# Values estimated by a neural network for known or invented materials (not calculations)

With ML-r2SCAN, we obtain for FeGa2Si2 (space group C2/m) a plasma frequency of 3.33 eV.